Crystal	Symmetry	System	Theory	Result
Cd3MgN2Cl2	P6_3/mmc, #194	temperature: 300	ML-r2SCAN+rVV10	isotopically pure average lattice thermal conductivity at room temperature (r2SCAN, BTE) 2.20 W m⁻¹ K⁻¹
(001)-oriented C15H15N3OS surface	P-1, #2	-	ML-r2SCAN	r²SCAN adsorption energy of COOH -0.06 eV
SnNb2O7	Cm	-	ML-r2SCAN+rVV10	rigidity modulus 61 GPa
Cu	Fm-3m	dilute Si solute	ML-r2SCAN	enthalpy of solution from the pure element -0.22 eV